Estimates from a network trained on simulations for materials that may not exist:

[ML-DFT-r2SCAN] LiPSe2 (space group Cc), (010) surface, from the bulk band edges: E_vac − E_VBM = 5.5 eV
[ML-DFT-HSE06] Cs₁₁Y₆TmNp₂S₁₉ (space group P1, triclinic), (1̄11) surface, from the bulk band edges (remark: 4f levels left out): E_vac − E_VBM = 3.3 eV